Surrogate-model predictions

Q: What does estimated r2SCAN+rVV10 give for aluminum nitride (11-20) covered by tribarium silicate (110)?
A: The work of separation is 2.09 J m⁻².

Task: estimate the estimated r2SCAN+rVV10 result for aluminum antimonide (100) covered by NbRuSb(100).
Answer: work of separation 2.25 J m⁻²

Q: What does estimated r2SCAN+rVV10 give for digallium pentatelluride (100) covered by niobium arsenide (103) (remark: this method failed a lab check: work of separation)?
A: The work of separation is 0.57 J m⁻².

Task: estimate the estimated r2SCAN+rVV10 result for P63/mmc MnBi(10-10) on Fd-3m ScNi2(111).
Answer: work of separation 2.48 J m⁻²

Q: What does estimated r2SCAN+rVV10 give for Fm-3m SnTe(100) on P212121 BeO2H2(001)?
A: The work of separation is 0.44 J m⁻².

Task: estimate the estimated r2SCAN+rVV10 result for thallium antimony telluride (0001) covered by hexagonal boron nitride (0001).
Answer: work of separation 0.22 J m⁻²

Task: estimate the estimated r2SCAN+rVV10 result for Ru2Si(010) covered by pentatitanium trisilicide (10-10).
Answer: work of separation 5.2 J m⁻²

Q: What does estimated r2SCAN+rVV10 give for rhodium(100) covered by PtSb(10-10)?
A: The work of separation is 2.85 J m⁻².

Q: What does estimated r2SCAN+rVV10 give for palladium(111) covered by ytterbium disilicide (11-20)?
A: The work of separation is 3.94 J m⁻².

Q: What does estimated r2SCAN+rVV10 give for red lead (100) covered by titanium trisulfide (001)?
A: The work of separation is 0.29 J m⁻².

Q: What does estimated r2SCAN+rVV10 give for lithium fluoride (100) covered by nickel germanide (001) (remark: this method failed a lab check: work of separation)?
A: The work of separation is 0.35 J m⁻².

Q: What does estimated r2SCAN+rVV10 give for Pm-3m FeNi3(100) on P-6m2 WC(10-10)?
A: The work of separation is 5.09 J m⁻².

Task: estimate the estimated r2SCAN+rVV10 result for P-6m2 MoP(10-10) on P42/ncm AuI(001) (remark: this method failed a lab check: work of separation).
Answer: work of separation 0.42 J m⁻²

Q: What does estimated r2SCAN+rVV10 give for cesium hexachlorostannate (100) covered by TmIn3(100) (remark: this method failed a lab check: work of separation)?
A: The work of separation is 0.32 J m⁻².

Task: estimate the estimated r2SCAN+rVV10 result for Pm-3m PrB6(111) on P42/mmc PtS(110) (remark: this method failed a lab check: work of separation).
Answer: work of separation 1.75 J m⁻²

Q: What does estimated r2SCAN+rVV10 give for hexagonal zinc sulfide (0001)B covered by SmSI(0001)?
A: The work of separation is 0.19 J m⁻².

Task: estimate the estimated r2SCAN+rVV10 result for dicesium trisulfide (110) covered by yttrium fluoride (101).
Answer: work of separation 0.48 J m⁻²

Q: What does estimated r2SCAN+rVV10 give for Im-3m Li(100) on Fm-3m Rh(100)?
A: The work of separation is 3.28 J m⁻².

Task: estimate the estimated r2SCAN+rVV10 result for silver(100) covered by PdGa(111).
Answer: work of separation 2.26 J m⁻²

Task: estimate the estimated r2SCAN+rVV10 result for magnesium aluminate (100) covered by SrNbO3(010) (remark: this method failed a lab check: work of separation).
Answer: work of separation 2.48 J m⁻²

Task: estimate the estimated r2SCAN+rVV10 result for hafnium(10-11) covered by PdGa(100).
Answer: work of separation 3.34 J m⁻²

Q: What does estimated r2SCAN+rVV10 give for Ba3Nb2O8(0001) covered by LaCuO3(11-20) (remark: this method failed a lab check: work of separation)?
A: The work of separation is 0.72 J m⁻².

Task: estimate the estimated r2SCAN+rVV10 result for the niobium(110)/tantalum nitride (10−10) (tungsten carbide structure) interface (remark: this method has passed no lab check, and failed one on pairs that react).
Answer: work of separation 3.84 J m⁻²

Q: What does estimated r2SCAN+rVV10 give for KSmS2(10-14) covered by tin monoxide (001)?
A: The work of separation is 0.28 J m⁻².

Task: estimate the estimated r2SCAN+rVV10 result for Au(111) on Ti5Si3(10−10) (Mn5Si3 structure) (remark: this method has passed no lab check, and failed one on pairs that react).
Answer: work of separation 2.97 J m⁻²

Task: estimate the estimated r2SCAN+rVV10 result for NaMgAs(001) covered by iridium oxide (110) (remark: this method failed a lab check: work of separation).
Answer: work of separation 1.07 J m⁻²

Task: estimate the estimated r2SCAN+rVV10 result for VFeSb(100) covered by gallium arsenide (110).
Answer: work of separation 1.57 J m⁻²

Task: estimate the estimated r2SCAN+rVV10 result for Pnma TiSi(001) on Fddd TiGe2(111).
Answer: work of separation 2.22 J m⁻²

Task: estimate the estimated r2SCAN+rVV10 result for SRO(100) covered by erbium arsenide (100).
Answer: work of separation 2.13 J m⁻²

Q: What does estimated r2SCAN+rVV10 give for magnesium tungstate (110) covered by pentatitanium trisilicide (10-10) (remark: this method failed a lab check: work of separation)?
A: The work of separation is 2.84 J m⁻².

Task: estimate the estimated r2SCAN+rVV10 result for lead(100) covered by YGe3(021).
Answer: work of separation 1.05 J m⁻²

Task: estimate the estimated r2SCAN+rVV10 result for AuSn(10-11) covered by Ti3AlN(100).
Answer: work of separation 2.51 J m⁻²